Surrogate-model predictions

ML-predicted r²SCAN+rVV10 run on cubic PbS(100)/cubic CdS(110) finished: work of separation per unit area = 0.4 J/m2
ML-predicted r²SCAN+rVV10 run on Im-3m Na(110) on Fm-3m NaH(100) (remark: this method failed a lab check: work of separation) finished: work of separation per unit area = 0.2 J/m2
ML-predicted r²SCAN+rVV10 run on face-centered cubic Pd(100)/orthorhombic PbO(100) (remark: this method failed a lab check: work of separation) finished: work of separation per unit area = 1.4 J/m2
ML-predicted r²SCAN+rVV10 run on P63/mcm Ti5Si3(10-11) on Pnma IrGe(101) finished: work of separation per unit area = 4.2 J/m2